Surrogate-model predictions

crystal & case & method & fixed-charge binding energy (q = +7) [eV] \\
\hline
monoclinic HfO2 & nearest-neighbor pair of a Li interstitial and Te on the O site & surrogate HSE06 & -0.93 \\